Output of a DFT surrogate for known or invented materials (not calculations):

Calculations on Sc3Ga3Al2GeO14 [P321] with ML-r2SCAN meta-GGA yield a splitting between the lowest and second-lowest conduction bands of 0.44 eV.
Calculations on Cs7RbLi7Hf7Cu3S23 [C2/m] with ML-r2SCAN meta-GGA yield a splitting between the lowest and second-lowest conduction bands of 0.12 eV.